CoSn2F6·6H2O (P-1) was studied in ML-HSE06, where its ε<sub>inf</sub> equals 2.49. Sr2ZrAu2F14 (Cmme) was studied in ML-r2SCAN, where its electron effective mass m* equals 6.8 m₀. ScSiBO5 (P21/c) was studied in ML-r2SCAN+rVV10, where its bulk modulus K equals 180 GPa. a NaNbO<sub>3</sub>/Pb<sub>0.5</sub>Sr<sub>0.5</sub>TiO<sub>3</sub> heterostructure, pseudomorphic on BaSn<sub>0.5</sub>Ge<sub>0.5</sub>O<sub>3</sub>(001) was studied in an ML model of a dielectric-dependent hybrid + spin-orbit coupling (remark: this method failed a lab check), where its valence band lineup (NaNbO<sub>3</sub> measured from Sr<sub>0.5</sub>Pb<sub>0.5</sub>TiO<sub>3</sub>) equals -0.81 eV. tetragonal Bi<sub>4</sub>ON<sub>3</sub> (I4/mmm) was studied in ML-r2SCAN+rVV10, where its formation energy equals 0.07 eV/atom. Within ML-r2SCAN, the (0001) facet of trigonal Ni<sub>5</sub>Rh<sub>10</sub>Au<sub>3</sub> (P-3m1) is found to have a r2SCAN-calculated chlorine adsorption energy ΔE_Cl of 0.07 eV. Within ML-r2SCAN+U+rVV10, rhombohedral Na<sub>6</sub>CdBr<sub>12</sub> (R-3) is found to have a formation energy of -1.21 eV/atom. tetragonal ZnGa<sub>2</sub>Te<sub>4</sub> (I-4) was studied in ML-HSEsol, where its ε<sub>inf</sub> equals 8.6. hexagonal NaNi<sub>2</sub>Al<sub>9</sub> (P6<sub>3</sub>/mmc) was studied in ML-r2SCAN, where its G-modulus equals 48.1 GPa. amorphous Al40Pb26Si20Mn14 oxide was studied in ML-r2SCAN+rVV10 (remark: a learned potential made the glass), where its Young's modulus E equals 61 GPa. AsPO5 (P212121) was studied in ML-r2SCAN, where its average linear thermal expansion coefficient at 300 K equals 5.2 ppm/K. Mn2VO3(PO4) (Cm) was studied in ML-r2SCAN+U and HSE06, where its total (electronic + ionic) dielectric constant equals 11.0.